Estimates for ideal, clean interfaces

With ML-estimated r2SCAN+rVV10, we obtain for orthorhombic CuSe<sub>2</sub>(010)/tetragonal ZrS(001) a work per unit area to separate the interface into two free surfaces of 0.71 J m⁻².

Calculations on P63/mmc NbSe2(0001) on Fm-3m ZrB12(111) with ML-estimated r2SCAN+rVV10 yield a work per unit area to separate the interface into two free surfaces of 1.4 J m⁻².

With ML-estimated r2SCAN+rVV10, we obtain for Na(110) on Y2Si2O7(111) (thortveitite structure) (remark: this method failed a lab check: a work of adhesion's change between two substrates) a reversible work per unit area to separate the interface into two free surfaces of 0.68 J m⁻².

Calculations on LiGaO<sub>2</sub>(010) with an AgMg(110) overlayer with ML-estimated r2SCAN+rVV10 (remark: this method failed a lab check: a work of adhesion's change between two substrates) yield a reversible work per unit area to separate the interface into two free surfaces of 1.36 J m⁻².

Calculations on orthorhombic Cu<sub>3</sub>Sn(001)/hexagonal NbAu<sub>2</sub>(10-11) with ML-estimated r2SCAN+rVV10 yield a work per unit area to separate the interface into two free surfaces of 2.52 J m⁻².

With ML-estimated r2SCAN+rVV10, we obtain for hexagonal LaZn<sub>5</sub>(11-21)/tetragonal TiAl<sub>3</sub>(101) a work per unit area to separate the interface into two free surfaces of 2.72 J m⁻².

Calculations on tetragonal FeNi(001)/cubic RbF(100) with ML-estimated r2SCAN+rVV10 (remark: this method failed a lab check: work of separation) yield a work per unit area to separate the interface into two free surfaces of 0.44 J m⁻².

Calculations on Pnma IrSi(101) on Fm-3m Rb2S(111) with ML-estimated r2SCAN+rVV10 (remark: this method failed a lab check: work of separation) yield a work per unit area to separate the interface into two free surfaces of 0.48 J m⁻².